Surrogate-model predictions

According to ML-estimated HSE06 hybrid DFT, a vacancy on the Si sublattice next to a H interstitial in alpha-quartz silica in P3_221 has an E_b for (V_Si-H_i) (q = -1) formed from V_Si (q = -2) + H_i (q = +1) (> 0 is attractive) of 4.68 eV.